Surrogate-model predictions

With estimated r²SCAN+rVV10, we obtain for rhombohedral As(0001) on top of trigonal BaMg₂Bi₂(0001) (remark: this method failed a lab check: work of separation) a work per unit area to separate the interface into two free surfaces of 0.47 J m⁻².